{"compound": "AlP (001) with a Ca2In overlayer", "method": "ML-r2SCAN with HSE06 band edges", "remark": "this method failed a lab check", "φBn [eV]": 0.29}
{"compound": "monoclinic C19H17Se", "space_group": "P21", "method": "ML-r2SCAN+rVV10", "me* [m0]": 4.7}
{"compound": "monoclinic Rb4Ag2VPS8", "space_group": "C2/c", "method": "ML-HSEsol", "predicted energy band gap [eV]": 2.46}
{"compound": "Pt3Os on top of a-HfSiO4", "method": "ML-r2SCAN", "remark": "a learned potential made the glass", "work of separation with slabs frozen at the interface geometry [J/m²]": 0.78}
{"compound": "NiSb2 (101)/LaAsTe (001) stack", "method": "ML-r2SCAN+rVV10", "remark": "this method failed a lab check", "work of interfacial separation [J/m²]": 0.87}
{"compound": "orthorhombic strontium yttrium tantalum oxide Sr5Y6Ta2O19", "space_group": "Cmc21", "method": "ML-PBE0", "static k value": 20.8}
{"compound": "orthorhombic palladium gold antimonide Pd2Au3Sb", "space_group": "Fmmm", "method": "ML-r2SCAN, from the Fermi surface", "mean plasma frequency [eV]": 4.96}
{"compound": "(0001)-oriented trigonal ZnPdTeO6 surface", "space_group": "P-31c", "method": "ML-r2SCAN", "ionization energy [eV]": 7.85}
{"compound": "PrYTi7Ge5", "space_group": "Cmc21", "system": "neutral Ge vacancy, Ge-rich", "method": "ML-r2SCAN", "E_form [eV]": 3.72}
{"compound": "W3Al on top of a-ZrO2, interfacial oxygen 7 nm⁻²", "method": "ML-r2SCAN", "remark": "a learned potential made the glass", "work of separation with slabs frozen at the interface geometry [J/m²]": 3.06}
{"compound": "a-Si-Hf-B-O (cation ratio Si:Hf:B = 84:11:5)", "method": "ML-r2SCAN+rVV10", "remark": "a learned potential made the glass", "mass density (ρ) [g/cm^3]": 2.81}
{"compound": "(012)-oriented triclinic Gd6CrSi2S14 surface", "space_group": "P1", "method": "ML-r2SCAN", "E_surf [J/m²]": 0.67}
{"compound": "cubic pyrochlore calcium pyrotantalate", "system": "Al at an interstitial site (Al_{i})", "method": "an ML model of the study of a defect (r2SCAN, against HSE06's band edges)", "remark": "further charges may be stable", "defect formation energy at mid-gap under the most favorable growth conditions [eV]": 0.10}
{"compound": "tetragonal barium strontium gold oxide BaSrAu4O8", "space_group": "I-4", "method": "ML-r2SCAN", "E_f [eV atom⁻¹]": -1.14}
{"compound": "BeTe (110) with a ZrSi2 overlayer", "method": "ML-r2SCAN", "interface energy per unit area [J/m²]": 0.56}
{"compound": "tetragonal silver zinc gallium oxide AgZn2GaO4", "space_group": "I-42m", "system": "substitutional S on the O site (S_{O})", "method": "ML-HSE06", "remark": "further charges may be stable", "(+/0) CTL above the VBM [eV]": 0.16}
{"compound": "Ni (111) on ZnF2 (100) (rutile structure)", "method": "ML-r2SCAN+rVV10 with HSE06 band edges", "φBn [eV]": 1.87}
{"compound": "orthorhombic barium cadmium magnesium oxide Ba14CdMgO16", "space_group": "Pmmm", "method": "ML-r2SCAN+U", "predicted energy band gap [eV]": 1.80}
{"compound": "triclinic Zr2Ti12In3Co8 intermetallic", "space_group": "P1", "method": "ML-r2SCAN", "plasma energy [eV]": 1.37}
{"compound": "monoclinic silver cobalt indium telluride AgCo2InTe6", "space_group": "Cm", "method": "ML-r2SCAN+rVV10", "plasma energy [eV]": 2.25}
{"compound": "amorphous Sn73Sb16Ge11 oxide", "method": "ML-r2SCAN+rVV10", "remark": "a learned potential made the glass", "modulus of elasticity in tension [GPa]": 115}
{"compound": "cubic ScCo5 intermetallic", "space_group": "F-43m", "system": "(100) surface", "method": "ML-RPBE", "RPBE adsorption energy of O [eV]": -1.58}
{"compound": "tetragonal Mg6InSn intermetallic", "space_group": "P4/mmm", "method": "ML-r2SCAN", "incompressibility [GPa]": 45.8}
{"compound": "BaSc3Ga2Cu5O11", "space_group": "P1", "system": "(01-2) surface", "method": "ML-r2SCAN", "ionization energy [eV]": 4.38}
{"compound": "amorphous silicon yttrium lanthanum oxide (Si0.61Y0.2La0.19O1.805)", "method": "ML-r2SCAN", "remark": "a learned potential made the glass", "per-atom formation energy [eV atom⁻¹]": -3.26}
{"compound": "(111)-oriented cubic LuAP surface", "space_group": "Ia-3", "method": "ML-r2SCAN", "ionization energy [eV]": 6.24}
{"compound": "C8H5NO2", "space_group": "P-1", "method": "ML-r2SCAN", "me* [m0]": 5.1}
{"compound": "a-Ga-Ge-Se (32 at.% Ge and 31 at.% Se, balance Ga)", "method": "ML-r2SCAN+rVV10", "remark": "a learned potential made the glass", "energy of formation ΔEf [eV atom⁻¹]": -0.23}
{"compound": "cubic ordered CuTe0.75S0.25", "space_group": "P-43m", "method": "ML-HSE06", "predicted energy band gap [eV]": 0.00}
{"compound": "Tl2Sr2US6", "space_group": "C2/m", "method": "ML-r2SCAN+rVV10", "incompressibility [GPa]": 31.1}
{"compound": "V3B2 on ZnO(10-10)", "method": "ML-r2SCAN with HSE06 band edges", "remark": "this method failed a lab check", "φBn [eV]": -0.08}
{"compound": "monoclinic Mn(SCO)2", "space_group": "C2/m", "method": "ML-r2SCAN+rVV10 and HSE06", "static k value": 6.55}